Surrogate-model predictions for known or invented materials (not simulated directly).

Calculations on AuSn4(001) on top of La2O2S(0001), fit 2 with ML-r2SCAN+rVV10 with HSE06 band edges (remark: this method failed a lab check) yield a ΦBn of 1.60 eV.
Calculations on TiAl(110) on top of CdBr2(0001) [4H polytype] with ML-r2SCAN+rVV10 with HSE06 band edges (remark: this method failed a lab check) yield a ΦBn of 0.07 eV.
With ML-r2SCAN+rVV10 with HSE06 band edges, we obtain for LaZn5(10-10) on top of 4H SiC(10-10) (remark: this method failed a lab check) a ΦBn of 1.74 eV.
With ML-r2SCAN+rVV10 with HSE06 band edges, we obtain for V5Si3(100) on top of CuAlTe2(001) (remark: this method failed a lab check) a ΦBn of 1.56 eV.
With ML-r2SCAN+rVV10 with HSE06 band edges, we obtain for FeRh(110) on top of cubic C(100), fit 2 (remark: this method failed a lab check) a ΦBn of 4.36 eV.
With ML-r2SCAN+rVV10 with HSE06 band edges, we obtain for PrCd(100) on top of V2O5(001) (remark: this method failed a lab check; 4f levels left out) a ΦBn of 0.18 eV.
Calculations on TbAs(100) on top of Sr3SiO5(110) with ML-r2SCAN+rVV10 with HSE06 band edges (remark: this method failed a lab check; 4f levels left out) yield a ΦBn of 2.87 eV.
Calculations on 1T'-MoTe2(001) on top of CuAlTe2(001) with ML-r2SCAN+rVV10 with HSE06 band edges (remark: this method failed a lab check) yield a ΦBn of 1.02 eV.
Calculations on P63/mmc C(0001) on R-3c GaF3(01-12) with ML-r2SCAN+rVV10 with HSE06 band edges (remark: this method failed a lab check) yield a ΦBn of 0.25 eV.
Calculations on Pd7Se4(010) on top of ZnSe(110) with ML-r2SCAN+rVV10 with HSE06 band edges (remark: this method failed a lab check) yield a ΦBn of 1.17 eV.
Calculations on RuAl(100) on top of RbDyS2(11-20), fit 2 with ML-r2SCAN+rVV10 with HSE06 band edges (remark: this method failed a lab check; 4f levels left out) yield a ΦBn of 0.79 eV.
Calculations on Fm-3m Ir(111) on P21/m ZrSe3(001) with ML-r2SCAN+rVV10 with HSE06 band edges (remark: this method failed a lab check) yield a ΦBn of 0.11 eV.
With ML-r2SCAN+rVV10 with HSE06 band edges, we obtain for WN(10-10) on top of MgCN2(01-12) (remark: this method failed a lab check) a ΦBn of 3.03 eV.
Calculations on P42/mnm RuO2(110) on R-3m Sr2NI(10-14) with ML-r2SCAN+rVV10 with HSE06 band edges (remark: this method failed a lab check) yield a ΦBn of 2.18 eV.
With ML-r2SCAN+rVV10 with HSE06 band edges, we obtain for Au(111) on top of ThSiO4(100) (remark: this method failed a lab check) a ΦBn of 3.38 eV.
Calculations on Nd(0001) on top of AlN(0001)A with ML-r2SCAN+rVV10 with HSE06 band edges (remark: this method failed a lab check; 4f levels left out) yield a ΦBn of 2.82 eV.
Calculations on Ru(10-11) on top of Li3NbO4(110) with ML-r2SCAN+rVV10 with HSE06 band edges (remark: this method failed a lab check) yield a ΦBn of 1.65 eV.
With ML-r2SCAN+rVV10 with HSE06 band edges, we obtain for I4/mcm Cr5B3(001) on Pnma Sb2Se3(100) (remark: this method failed a lab check) a ΦBn of 0.66 eV.
With ML-r2SCAN+rVV10 with HSE06 band edges, we obtain for Mo5Si3(110) on top of NiF2(100) (remark: this method failed a lab check) a ΦBn of 2.65 eV.
With ML-r2SCAN+rVV10 with HSE06 band edges, we obtain for TaS2(0001) on top of KYS2(0001) (remark: this method failed a lab check) a ΦBn of 2.99 eV.
With ML-r2SCAN+rVV10 with HSE06 band edges, we obtain for YAg(110) on top of InGaP2(112) [zincblende (110)] (remark: this method failed a lab check) a ΦBn of 0.72 eV.
Calculations on TiRu(111) on top of CaSe(100) with ML-r2SCAN+rVV10 with HSE06 band edges (remark: this method failed a lab check) yield a ΦBn of 0.66 eV.
With ML-r2SCAN+rVV10 with HSE06 band edges, we obtain for P21/m TaSe3(10-1) on R-3m Ge4As2Te7(0001) (remark: this method failed a lab check) a ΦBn of 0.40 eV.
Calculations on Ag(110) on top of AcBr3(10-11) with ML-r2SCAN+rVV10 with HSE06 band edges (remark: this method failed a lab check) yield a ΦBn of 1.46 eV.
With ML-r2SCAN+rVV10 with HSE06 band edges, we obtain for TiAlN2(001) [rock salt (100)] on top of PtP2(110) (remark: this method failed a lab check) a ΦBn of 1.16 eV.
Calculations on Al(100) on top of RbHCl2(01-12) [R-3m] with ML-r2SCAN+rVV10 with HSE06 band edges (remark: this method failed a lab check) yield a ΦBn of 2.70 eV.
With ML-r2SCAN+rVV10 with HSE06 band edges, we obtain for Pm-3m AuZn(110) on Fm-3m BaO(100) (remark: this method failed a lab check) a ΦBn of 1.21 eV.
With ML-r2SCAN+rVV10 with HSE06 band edges, we obtain for TbHg(100) on top of CsCuO(110) (remark: this method failed a lab check; 4f levels left out) a ΦBn of 0.61 eV.
With ML-r2SCAN+rVV10 with HSE06 band edges, we obtain for FeCo(110) on top of BaBiO3(010) (remark: this method failed a lab check) a ΦBn of -0.13 eV.
With ML-r2SCAN+rVV10 with HSE06 band edges, we obtain for Ti8Se3(20-1) on top of CaO(100) (remark: this method failed a lab check) a ΦBn of 0.91 eV.
Calculations on Pm-3m SrHg(110) on R-3m KDyS2(0001) with ML-r2SCAN+rVV10 with HSE06 band edges (remark: this method failed a lab check; 4f levels left out) yield a ΦBn of 1.87 eV.
Calculations on P4/mmm MnIr(112) on Cmc21 HfGeTe4(010) with ML-r2SCAN+rVV10 with HSE06 band edges (remark: this method failed a lab check) yield a ΦBn of 0.34 eV.